Ti3Al(0001) (P6_3/mmc)/MgAl2O4(111) (Fd-3m) stack / ML-r2SCAN+rVV10 (remark: this method failed a lab check) / work of separation: 2.99 J/m²
Sn4C3Se (P6_3/mmc) / ML-r²SCAN / plasma frequency: 3.76 eV
MgZn7O8 (P3m1), V on Mg's site / ML-DD-RSH-CAM (remark: further charges may be stable) / transition level above valence band (0/-1): 4.60 eV
HfTi4As3 (Pnma) / ML-r²SCAN / predicted band gap: 0.00 eV
two-layer CdTe2Cl / ML-r2SCAN+rVV10 (remark: this method failed a lab check) / work of separation: 0.334 J/m²
Sb2OSe2 (R3m), Se-on-O antisite, in the growth that favours it most / ML-r2SCAN+rVV10 with HSE06 band edges (remark: further charges may be stable) / formation energy with Fermi level in mid gap: 0.94 eV
monolayer SnSe2 on Td-WTe2 / ML-r2SCAN+rVV10 / unrelaxed work of separation: 0.25 J/m²
Cs2NbOF5 (I4mm) / ML-HSE / electronic permittivity: 2.18